# Learned estimates of DFT results (not calculations)

| Formula | Functional | Remark | E-modulus [GPa] |
|---|---|---|---|
| Fe–Ga–Co–B metallic glass (47 at.% Fe, 21 at.% Ga, 12 at.% Co and 20 at.% B) | ML-DFT-r2SCAN | a learned potential made the glass; the modulus is about 15% above a fully relaxed glass's | 147 |
| a-Si–C–O–H (5 at.% Si, 65 at.% C, 7 at.% O and 23 at.% H, 2.359 g/cm3) | ML-r2SCAN+rVV10 | a learned potential made the glass | 220 |
| amorphous titanium scandium oxide (Sc/(Ti+Sc) = 0.3) | ML-r2SCAN+rVV10 | a learned potential made the glass | 128 |
| amorphous Ta66Al20Sn14 oxide | ML-r2SCAN+rVV10 | a learned potential made the glass | 101 |
| amorphous Si61C20N19 at 2.359 g/cm³ | ML-r2SCAN+rVV10 | a learned potential made the glass | 150 |
| amorphous hafnium indium oxide (In/(Hf+In) = 0.09) | ML-r2SCAN+rVV10 | a learned potential made the glass | 147 |
| amorphous Hf40Ni33Mg27 oxide | ML-r2SCAN+rVV10 | a learned potential made the glass | 132 |
| amorphous aluminum silicon zirconium oxide (Si/(Al+Si+Zr) = 0.17, Zr/(Al+Si+Zr) = 0.17) | ML-r2SCAN+rVV10 | a learned potential made the glass | 133 |
| amorphous B37Mg16H30C17 at 2.381 g/cm³ | ML-r2SCAN+rVV10 | a learned potential made the glass | 216 |
| amorphous lanthanum strontium zirconium oxide (Sr/(La+Sr+Zr) = 0.15, Zr/(La+Sr+Zr) = 0.06) | ML-r2SCAN+rVV10 | a learned potential made the glass | 73 |
| Mo–Y–Hf metallic glass (80 at.% Mo, 13 at.% Y and 7 at.% Hf) | ML-DFT-r2SCAN | a learned potential made the glass; the modulus is about 15% above a fully relaxed glass's | 111 |
| amorphous indium titanium tin oxide (Ti/(In+Ti+Sn) = 0.32, Sn/(In+Ti+Sn) = 0.25) | ML-r2SCAN+rVV10 | a learned potential made the glass | 116 |